Surrogate-model predictions

1. TiB2 (10-11) (P6/mmm)/YPd3 (110) (Pm-3m) interface: ML-estimated r2SCAN+rVV10 work of separation 3.51 J/m²
2. Zn(0001) on Sn-ended SrSnO3(010) (orthorhombic perovskite structure): ML-estimated r2SCAN+rVV10 (remark: this method failed a lab check: a work of adhesion's change between two substrates) work of separation 1.23 J/m²
3. Pt2B (0001) (P63/mmc)/Cu2SnTe3 (101) (Imm2) interface: ML-estimated r2SCAN+rVV10 work of separation 1.85 J/m²
4. Al4C3 (0001) (R-3m)/ZrSe2 (0001) (P-3m1) interface: ML-estimated r2SCAN+rVV10 work of separation 0.44 J/m²
5. CdZnTe2 (112) (P-4m2) [zincblende (110)]/BN (110) (F-43m) interface: ML-estimated r2SCAN+rVV10 work of separation 0.29 J/m²
6. P63/mmc Re(0001) on P42/mnm MgF2(100): ML-estimated r2SCAN+rVV10 (remark: this method failed a lab check: work of separation) work of separation 0.46 J/m²
7. Sn (100) on top of Y-ended aluminium diboride-structured YB2 (0001): ML-estimated r2SCAN+rVV10 (remark: this method has passed no lab check, and failed one on pairs that react) work of separation 2.32 J/m²
8. P63/mmc Cr2AlC(0001) on P63/mmc Hf3Al3C5(0001): ML-estimated r2SCAN+rVV10 work of separation 3.76 J/m²
9. RbHoO2 (0001) (R-3m)/BaZrO3 (100) (Pm-3m) interface: ML-estimated r2SCAN+rVV10 work of separation 0.37 J/m²
10. I4/mmm TiAl3(101) on R-3m BaGeF6(01-12): ML-estimated r2SCAN+rVV10 (remark: this method failed a lab check: work of separation) work of separation 1.14 J/m²
11. MgS (100) (Fm-3m)/BaF2 (110) (Fm-3m) interface: ML-estimated r2SCAN+rVV10 work of separation 0.48 J/m²
12. CuInO2 (01-12) (R-3m)/Ca4P2O (001) (I4/mmm) interface: ML-estimated r2SCAN+rVV10 work of separation 1.22 J/m²
13. SrSn2As2 (0001) (R-3m)/AuSn (10-10) (P63/mmc) interface: ML-estimated r2SCAN+rVV10 work of separation 0.71 J/m²
14. PbBi2S4 (001) (Pnma)/CdSnP2 (110) (I-42d) interface: ML-estimated r2SCAN+rVV10 work of separation 0.87 J/m²
15. ZnO (11-20) (P63mc)/ScTaO4 (11-1) (P2/c) interface: ML-estimated r2SCAN+rVV10 work of separation 1.27 J/m²
16. La2SiO5 (100) (P21/c)/BaS (100) (Fm-3m) interface: ML-estimated r2SCAN+rVV10 work of separation 0.65 J/m²
17. I41/amd ScPO4(100) on Immm Sr2PdO3(101): ML-estimated r2SCAN+rVV10 work of separation 0.71 J/m²
18. PdTe (0001) (P63/mmc)/GaS (0001) (P63/mmc) interface: ML-estimated r2SCAN+rVV10 (remark: this method failed a lab check: work of separation) work of separation 0.56 J/m²
19. Cmcm Sr3Sn2O7(100) on I4/mmm Ca2ZnN2(001): ML-estimated r2SCAN+rVV10 work of separation 0.77 J/m²
20. Ni2In3 (10-10) (P-3m1)/Co (10-10) (P63/mmc) interface: ML-estimated r2SCAN+rVV10 work of separation 2.86 J/m²
21. TaSe3 (001) (P21/m)/NbIr3 (110) (Pm-3m) interface: ML-estimated r2SCAN+rVV10 work of separation 2.47 J/m²
22. Fm-3m Co2MnGe(100) on P-3m1 La2O2Se(01-11): ML-estimated r2SCAN+rVV10 (remark: this method failed a lab check: work of separation) work of separation 1.67 J/m²
23. CoGa (110) (Pm-3m)/SiO2 (01-11) (P3221) interface: ML-estimated r2SCAN+rVV10 (remark: this method failed a lab check: work of separation) work of separation 1.45 J/m²
24. Ni (110) (Fm-3m)/Ir2P (110) (Fm-3m) interface: ML-estimated r2SCAN+rVV10 work of separation 3.77 J/m²
25. IrAs3 (100) (Im-3)/PtAs2 (100) (Pa-3) interface: ML-estimated r2SCAN+rVV10 work of separation 1.98 J/m²
26. Pm-3m LaPd3(110) on Pnma YAlO3(100): ML-estimated r2SCAN+rVV10 (remark: this method failed a lab check: work of separation) work of separation 1.47 J/m²
27. B6O (01-12) (R-3m)/CaTiO3 (010) (Pnma) interface: ML-estimated r2SCAN+rVV10 work of separation 2.7 J/m²
28. Lu2Si2O7 (110) (C2/m)/BaTe (100) (Fm-3m) interface: ML-estimated r2SCAN+rVV10 work of separation 0.49 J/m²
29. Fm-3m TaC(100) on Pnnm PtGe2(101): ML-estimated r2SCAN+rVV10 work of separation 1.97 J/m²
30. TbAs (100) (Fm-3m)/BaAg5 (0001) (P6/mmm) interface: ML-estimated r2SCAN+rVV10 work of separation 1.39 J/m²
31. Pa-3 RuS2(100) on R-3m NaErS2(10-14): ML-estimated r2SCAN+rVV10 work of separation 0.91 J/m²
32. R-3m B6O(0001) on Fm-3m Li3Sb(111): ML-estimated r2SCAN+rVV10 work of separation 1.53 J/m²